Estimates from a network trained on simulations for possibly hypothetical materials

Calculations on Rb2Cu2Ti2O7 in P-3m1, #164 with ML-r²SCAN yield an estimated band gap of 1.1 eV.